I4/mmm TiAl3(101) on P42/mnm MnF2(100), fit 2; ML-r²SCAN+rVV10 (remark: this method failed a lab check); work of separation 1.33 J/m²
Fm-3m Co2MnSn(100) on Fm-3m ThO2(111); ML-r²SCAN+rVV10 (remark: this method failed a lab check); work of separation 1.57 J/m²
MgO(100) [Fm3̄m]/SnSe(010) [Cmcm] interface, lattice match 2; ML-r²SCAN+rVV10 (remark: this method failed a lab check); work of separation 0.40 J/m²
PdSi(101) [Pnma]/ZrS₃(001) [P2₁/m] interface; ML-r²SCAN+rVV10 (remark: this method failed a lab check); work of separation 0.83 J/m²
P61 In2Se3(10-10) on P63mc InN(0001)A; ML-r²SCAN+rVV10 (remark: this method failed a lab check); work of separation 1.47 J/m²
Al(100) [Fm3̄m]/SrBiO₃(101̄) [P2₁/c] interface; ML-r²SCAN+rVV10 (remark: this method failed a lab check); work of separation 3.56 J/m²
MnGa(001) [P4/mmm]/SrSnO₃(001) [Pnma] interface; ML-r²SCAN+rVV10 (remark: this method failed a lab check); work of separation 2.47 J/m²
KCl(110) [Fm3̄m]/Ba₂HfS₄(001) [I4/mmm] interface; ML-r²SCAN+rVV10 (remark: this method failed a lab check); work of separation 0.42 J/m²
Ni₃Sn₄(001) [C2/m]/CdO(100) [Fm3̄m] interface, lattice match 2; ML-r²SCAN+rVV10 (remark: this method failed a lab check); work of separation 1.27 J/m²
CdSe(100) [F4̄3m]/InSe(0001) [R3m] interface; ML-r²SCAN+rVV10 (remark: this method failed a lab check); work of separation 0.28 J/m²
Fm-3m Cu(111) on P-3m1 Pd3P2S8(0001); ML-r²SCAN+rVV10 (remark: this method failed a lab check); work of separation 0.72 J/m²
P-3m1 CaMg2Sb2(0001) on Pa-3 SrN2O6(100); ML-r²SCAN+rVV10 (remark: this method failed a lab check); work of separation 0.47 J/m²
Au(111) [Fm3̄m]/CuI(101̄0) [P6₃mc] interface; ML-r²SCAN+rVV10 (remark: this method failed a lab check); work of separation 0.79 J/m²
ZnSnP₂(110) [I4̄2d]/Gd₂O₃(110) [Ia3̄] interface; ML-r²SCAN+rVV10 (remark: this method failed a lab check); work of separation 1.29 J/m²
I4/mcm Mo5Ge3(110) on Pm-3m Pd3Sn(100); ML-r²SCAN+rVV10 (remark: this method failed a lab check); work of separation 3.96 J/m²
NbRu(101) [P4/mmm]/SrF₂(110) [Fm3̄m] interface; ML-r²SCAN+rVV10 (remark: this method failed a lab check); work of separation 0.92 J/m²
C(0001) [P6₃/mmc]/BaTiO₃(100) [P4mm] interface; ML-r²SCAN+rVV10 (remark: this method failed a lab check); work of separation 0.44 J/m²
Re(101̄0) [P6₃/mmc]/BAsO₄(100) [I4̄] interface; ML-r²SCAN+rVV10 (remark: this method failed a lab check); work of separation 2.14 J/m²
Pm-3m MgAu(110) on Cmcm CaPtO3(110); ML-r²SCAN+rVV10 (remark: this method failed a lab check); work of separation 3.05 J/m²
TlBiS₂(011̄2) [R3̄m]/BaWO₄(001) [I4₁/a] interface; ML-r²SCAN+rVV10 (remark: this method failed a lab check); work of separation 0.47 J/m²
P63/m PrBr3(10-11) on R-3m GaGeTe(0001); ML-r²SCAN+rVV10 (remark: this method failed a lab check); work of separation 0.14 J/m²
PtCoO₂(011̄2) [R3̄m]/SnS₂(0001) [P3̄m1] interface; ML-r²SCAN+rVV10 (remark: this method failed a lab check); work of separation 0.63 J/m²
GaF₃(101̄4) [R3̄c]/La(111) [Fm3̄m] interface; ML-r²SCAN+rVV10 (remark: this method failed a lab check); work of separation 3.05 J/m²
PdCoO₂(011̄2) [R3̄m]/Ga(001) [Cmce] interface; ML-r²SCAN+rVV10 (remark: this method failed a lab check); work of separation 1.72 J/m²
SrHBr(001) [P4/nmm]/ZnGa₂O₄(100) [Fd3̄m] interface; ML-r²SCAN+rVV10 (remark: this method failed a lab check); work of separation 0.87 J/m²
BeS(100) [F4̄3m]/MoSe₂(0001) [P6₃/mmc] interface; ML-r²SCAN+rVV10 (remark: this method failed a lab check); work of separation 0.38 J/m²
Fe₂B(101) [I4/mcm]/TiRu(110) [Pm3̄m] interface; ML-r²SCAN+rVV10 (remark: this method failed a lab check); work of separation 4.53 J/m²
P63/mmc MoTe2(0001) on Pm-3m Pd3Sn(111); ML-r²SCAN+rVV10 (remark: this method failed a lab check); work of separation 1.09 J/m²
CuAu(110) [P4/mmm]/ZrO₂(110) [Fm3̄m] interface, lattice match 2; ML-r²SCAN+rVV10 (remark: this method failed a lab check); work of separation 1.33 J/m²
RbHoS₂(0001) [R3̄m]/ZnV₂O₆(001) [C2/m] interface; ML-r²SCAN+rVV10 (remark: this method failed a lab check); work of separation 0.37 J/m²
Pm-3m ThRh3(110) on P-43n Ag3PO4(110); ML-r²SCAN+rVV10 (remark: this method failed a lab check); work of separation 2.78 J/m²
TaO₂(100) [P4₂/mnm]/Hf₃B₂(110) [P4/mbm] interface; ML-r²SCAN+rVV10 (remark: this method failed a lab check); work of separation 3.27 J/m²